Surrogate-model predictions

[ML-predicted r2SCAN+rVV10] monoclinic BiScO3(010) grown on orthorhombic SrHfO3(001): work of separation W_sep = 2.2 J/m2